Machine-learning estimates, not calculations

1. α-GaN, niobium-tantalum pair (NbGa–TaGa): surrogate HSE06 binding energy (positive if they attract) (Nb_Ga(0) + Ta_Ga(+1) → Nb_Ga–Ta_Ga(+1)) 0.66 eV